Learned estimates of DFT results for materials that may not exist (not simulated directly)

Calculations on CrMn$_{2}$Pt in P4/mmm with ML-r2SCAN yield a predicted band gap E$_{g}$ of 0.00 eV.
Calculations on the a-SiO$_{2}$/a-HfO$_{2}$ heterostructure with a ternary oxide interlayer of 50 cation% Ti and 50 cation% Ce with ML-r2SCAN (remark: a learned potential made the glass; this method failed a lab check; the HfO2 is largely crystalline) yield a ΔV$_{T}$ of -0.386 V.
Calculations on CaGa$_{2}$Ge$_{2}$O$_{8}$ in P2$_{1}$ with ML-DD-RSH-CAM with spin-orbit coupling yield a predicted band gap E$_{g}$ of 7.50 eV.
Calculations on interstitial Bi in CsAgBiCl6 in C2 (in the growth that favours it most) with ML-r²SCAN+rVV10 with HSE06 band edges (remark: further charges may be stable) yield a defect formation energy with E$_{F}$ halfway between the VBM and CBM of 0.84 eV.